Machine-learning estimates, not calculations

Q: What does estimated r2SCAN+rVV10 give for Ta(110) deposited on RuB$_{2}$(210) (remark: this method has passed no lab check, and failed one on pairs that react)?
A: The work of separation is 5.04 J/m2.

Q: What does estimated r2SCAN+rVV10 give for a rhombohedral BaTiO$_{3}$(11$\bar{2}$0)/tetragonal Ba$_{2}$CaWO$_{6}$(112) stack?
A: The work of separation is 2.51 J/m2.

Task: estimate the estimated r2SCAN+rVV10 result for C2/m Nb6C5(110) on P-3m1 Ta2C(0001).
Answer: work of separation 4.48 J/m2

Q: What does estimated r2SCAN+rVV10 give for a cubic BN(100)/rhombohedral CuAlO$_{2}$(01$\bar{1}$2) stack?
A: The work of separation is 1.4 J/m2.

Task: estimate the estimated r2SCAN+rVV10 result for a cubic MgPd(100)/orthorhombic CoGe$_{2}$(201) stack.
Answer: work of separation 2.72 J/m2

Task: estimate the estimated r2SCAN+rVV10 result for a tetragonal Ni$_{3}$P(110)/cubic CoSi(100) stack.
Answer: work of separation 3.28 J/m2

Task: estimate the estimated r2SCAN+rVV10 result for a tetragonal Co$_{2}$B(211)/cubic YZn(100) stack.
Answer: work of separation 4 J/m2

Q: What does estimated r2SCAN+rVV10 give for an orthorhombic TlI(010)/orthorhombic AlGaN$_{2}$(010) [wurtzite (10-10)] stack?
A: The work of separation is 0.81 J/m2.

Q: What does estimated r2SCAN+rVV10 give for P6422 TaSi2(10-11) on P2/c ZnWO4(010) (remark: this method failed a lab check: work of separation)?
A: The work of separation is 1.12 J/m2.

Q: What does estimated r2SCAN+rVV10 give for P63/mcm Hf5Ge3(10-10) on Pm-3m MgPd(110)?
A: The work of separation is 3.23 J/m2.

Q: What does estimated r2SCAN+rVV10 give for a tetragonal Hf$_{3}$Si$_{2}$(100)/cubic TmAu(110) stack?
A: The work of separation is 2.77 J/m2.

Task: estimate the estimated r2SCAN+rVV10 result for Ca(111) deposited on NiGe(111) (remark: this method has passed no lab check, and failed one on pairs that react).
Answer: work of separation 2.26 J/m2